# Surrogate-model predictions (not simulated directly)

With ML-r²SCAN+rVV10, we obtain for the (10-12) surface of Lu10Sn3Te3 in P-62m an E_vac − EF of 3.5 eV. Calculations on Sn_{Si} in Na2SnSi2O7 in P-1, triclinic with ML-DD-RSH-CAM (remark: further charges may be stable) yield a (+/0) CTL above the VBM of 2.6 eV. Calculations on HgCd4Se5 (mercury cadmium selenide) in P3m1, trigonal with ML-hybrid DFT (HSE06) yield a predicted band gap of 0.9 eV. With ML-r²SCAN+rVV10, we obtain for 73.9La2O3-26.1ZrO2 glass (mol%) (remark: a learned potential made the glass) an elastic modulus (E) of 84 GPa. With ML-SCAN, we obtain for Cu2ZnZrS4 (copper zinc zirconium sulfide) in P-42m, tetragonal an enthalpy of formation of -0.9 eV per atom. With ML-r²SCAN+rVV10, we obtain for 64.5TiO2-29La2O3-6.5SiO2 glass (mol%) (remark: a learned potential made the glass) an energy of formation from the elements of -3.6 eV per atom. Calculations on MoH15WC6BrO in C2/c with ML-r²SCAN+rVV10 yield a hole eff. mass of 14 m0. With ML-r²SCAN+rVV10, we obtain for amorphous Si79Al21 oxynitride with 50% N (remark: a learned potential made the glass) an energy of formation from the elements of -2.0 eV per atom.